Hf10Ti8Nb15Si12Ni5 (No. 8) / ML-r2SCAN / bulk resistivity at room temperature: 107 μΩ cm
NiPu2ZrS5 (Cm) / ML-PBEsol+SOC / bulk resistivity at room temperature: 149 μΩ cm
ScV2Re3C4 (No. 194) / ML-r2SCAN / bulk resistivity at room temperature: 55 μΩ cm
ZrGa5FeCoSi3 (No. 119) / ML-r2SCAN / bulk resistivity at room temperature: 56 μΩ cm
Cu6AgSn5Pd3Rh5 (I4/mmm) / ML-r2SCAN / bulk resistivity at room temperature: 10.1 μΩ cm
Li6Pd5P (No. 10) / ML-r2SCAN / bulk resistivity at room temperature: 11.4 μΩ cm
SrCoGe3 (No. 107) / ML-r2SCAN / bulk resistivity at room temperature: 25.8 μΩ cm
Hf5P4S (No. 87) / ML-r2SCAN / bulk resistivity at room temperature: 25.0 μΩ cm
PrFe2Ge2 (I4/mmm) / ML-r2SCAN / bulk resistivity at room temperature: 26.7 μΩ cm
Y4Sb3S (I4/mmm) / ML-r2SCAN / bulk resistivity at room temperature: 24.3 μΩ cm
Sc3Au2Ga3 (No. 63) / ML-r2SCAN / bulk resistivity at room temperature: 51 μΩ cm
Mn2GeC (No. 194) / ML-PBEsol+SOC / bulk resistivity at room temperature: 55 μΩ cm
Ba8Zn (Fmmm) / ML-PBEsol / bulk resistivity at room temperature: 87 μΩ cm
SrNi2P2 (No. 139) / ML-r2SCAN / bulk resistivity at room temperature: 28.7 μΩ cm
LuRhPt5 (P4/mmm) / ML-r2SCAN / bulk resistivity at room temperature: 18.5 μΩ cm
MgWN2 (No. 11) / ML-r2SCAN / bulk resistivity at room temperature: 57 μΩ cm
Mg4Zn5Fe5Co (No. 129) / ML-r2SCAN / bulk resistivity at room temperature: 17.1 μΩ cm
YRh2GaSi (No. 129) / ML-PBEsol+SOC / bulk resistivity at room temperature: 39.8 μΩ cm
MgCuGe (No. 216) / ML-r2SCAN / bulk resistivity at room temperature: 6.8 μΩ cm
BaCu2Sn2 (No. 12) / ML-PBEsol+SOC / bulk resistivity at room temperature: 25.7 μΩ cm
YZr4C4 (No. 87) / ML-PBEsol / bulk resistivity at room temperature: 25.9 μΩ cm
LaCu2Ge2 (No. 139) / ML-r2SCAN / bulk resistivity at room temperature: 15.3 μΩ cm
Hf3CO2 (No. 71) / ML-r2SCAN / bulk resistivity at room temperature: 23.9 μΩ cm
Ni15Al4Sb (No. 123) / ML-r2SCAN / bulk resistivity at room temperature: 26.4 μΩ cm
Ti3AlB4N2 (No. 194) / ML-r2SCAN / bulk resistivity at room temperature: 27.3 μΩ cm
ScFeRuP2 (No. 119) / ML-PBEsol / bulk resistivity at room temperature: 21.8 μΩ cm
Y6Mg23P (No. 225) / ML-r2SCAN / bulk resistivity at room temperature: 70 μΩ cm
ThGa (No. 63) / ML-PBEsol+SOC / bulk resistivity at room temperature: 45.5 μΩ cm
Sc2Ir3Ga9 (No. 63) / ML-r2SCAN / bulk resistivity at room temperature: 39.1 μΩ cm
Ag2V4C5 (C2/m) / ML-r2SCAN / bulk resistivity at room temperature: 62 μΩ cm
Fe6NiGa (No. 187) / ML-PBEsol / bulk resistivity at room temperature: 18.2 μΩ cm
Sr2AlGe3 (P3m1) / ML-r2SCAN / bulk resistivity at room temperature: 70 μΩ cm